# Predictions of a model fitted to DFT

At the ML-DFT-r2SCAN level, TaNiHf metallic glass (atomic ratio Ta:Ni:Hf = 68:22:10) (remark: a learned potential made the glass; the modulus is about 15% above a fully relaxed glass's) shows a Young's modulus (Y) of 131 GPa.
At the ML-r²SCAN+rVV10 level, amorphous Al84W16 oxide (remark: a learned potential made the glass) shows a Young's modulus (Y) of 124 GPa.
At the ML-r²SCAN+rVV10 level, amorphous Sb45La44Sn11 oxide (remark: a learned potential made the glass) shows a Young's modulus (Y) of 79 GPa.
According to ML-r²SCAN+rVV10, a-In–Zn–Ga–Al–O (15.2 at.% In, 11 at.% Zn, 9.3 at.% Ga, 6.8 at.% Al and 57.8 at.% O) (remark: a learned potential made the glass) has a Young's modulus (Y) of 107 GPa.
At the ML-r²SCAN+rVV10 level, a-KAsTeSe (atomic ratio K:As:Te:Se = 27:47:17:9) (remark: a learned potential made the glass) shows a Young's modulus (Y) of 20 GPa.
At the ML-r²SCAN+rVV10 level, a-SiSbNH (atomic ratio Si:Sb:N:H = 56:10:12:22, 2.115 g/cc) (remark: a learned potential made the glass) shows a Young's modulus (Y) of 76 GPa.
According to ML-r²SCAN+rVV10, a-Hf–Al–O–N (31.7 at.% Hf, 4.7 at.% Al, 49.6 at.% O and 14 at.% N) (remark: a learned potential made the glass) has a Young's modulus (Y) of 161 GPa.
According to ML-r²SCAN+rVV10, a-Si–B–O–N (22 at.% Si, 20.3 at.% B, 23.6 at.% O and 34 at.% N) (remark: a learned potential made the glass) has a Young's modulus (Y) of 129 GPa.
According to ML-r²SCAN+rVV10, a-TiSbTe (atomic ratio Ti:Sb:Te = 26:9:65) (remark: a learned potential made the glass) has a Young's modulus (Y) of 29 GPa.
At the ML-r²SCAN+rVV10 level, amorphous Mo73La21Ti6 oxide (remark: a learned potential made the glass) shows a Young's modulus (Y) of 47 GPa.
According to ML-r²SCAN+rVV10, a-CoC<sub>4</sub> (2.710 g/cc) (remark: a learned potential made the glass) has a Young's modulus (Y) of 390 GPa.
At the ML-r²SCAN+rVV10 level, a-GaTeSe (atomic ratio Ga:Te:Se = 33:41:26) (remark: a learned potential made the glass) shows a Young's modulus (Y) of 27 GPa.
At the ML-r²SCAN+rVV10 level, a-Ga–Zn–In–O (20.3 at.% Ga, 15.5 at.% Zn, 7.3 at.% In and 56.9 at.% O) (remark: a learned potential made the glass) shows a Young's modulus (Y) of 103 GPa.
According to ML-r²SCAN+rVV10, a-GeTeSe (atomic ratio Ge:Te:Se = 17:50:33) (remark: a learned potential made the glass) has a Young's modulus (Y) of 17 GPa.
At the ML-r²SCAN+rVV10 level, a-Si–Ge–O (19.7 at.% Si, 13.7 at.% Ge and 66.7 at.% O) (remark: a learned potential made the glass) shows a Young's modulus (Y) of 57 GPa.
At the ML-r²SCAN+rVV10 level, amorphous Al80W20 oxide (remark: a learned potential made the glass) shows a Young's modulus (Y) of 115 GPa.
At the ML-r²SCAN+rVV10 level, a-SnSiTe (atomic ratio Sn:Si:Te = 85:10:5) (remark: a learned potential made the glass) shows a Young's modulus (Y) of 48 GPa.
According to ML-r²SCAN+rVV10, a-SnSbSe (atomic ratio Sn:Sb:Se = 7:64:29) (remark: a learned potential made the glass) has a Young's modulus (Y) of 29 GPa.
At the ML-r²SCAN+rVV10 level, a-Al–Ti–O (28.1 at.% Al, 9.9 at.% Ti and 62 at.% O) (remark: a learned potential made the glass) shows a Young's modulus (Y) of 153 GPa.
According to ML-r²SCAN+rVV10, MgGaAs metallic glass (atomic ratio Mg:Ga:As = 76:16:8) (remark: a learned potential made the glass) has a Young's modulus (Y) of 47 GPa.
According to ML-r²SCAN+rVV10, a-MgAsSe (atomic ratio Mg:As:Se = 5:17:78) (remark: a learned potential made the glass) has a Young's modulus (Y) of 14 GPa.
According to ML-r²SCAN+rVV10, a-Si–K–O–N (32.7 at.% Si, 4.5 at.% K, 53.4 at.% O and 9.4 at.% N) (remark: a learned potential made the glass) has a Young's modulus (Y) of 71 GPa.
At the ML-r²SCAN+rVV10 level, a-Si–B–O–N (21.7 at.% Si, 19.2 at.% B, 33.1 at.% O and 26 at.% N) (remark: a learned potential made the glass) shows a Young's modulus (Y) of 99 GPa.
At the ML-r²SCAN+rVV10 level, amorphous Ti77Li14B9 oxide (remark: a learned potential made the glass) shows a Young's modulus (Y) of 111 GPa.